Estimates, from a fitted model

# ML-estimated C44 [GPa]; ML-estimated modulus of compression [gigapascals]
Mn4AlB2Pt 120, 163
Pm-3m Al2.08Pt1.92 80, 199
Ir3.32Sn0.68 120, 289
B0.01C0.99 490, 425
Ge0.06Sn0.94S 30, 33.8
TaGe1.4O0.6 80, 170
Fm-3m Rb2SeBr6 9, 16.1
Er0.85Nd0.15 25, 42.0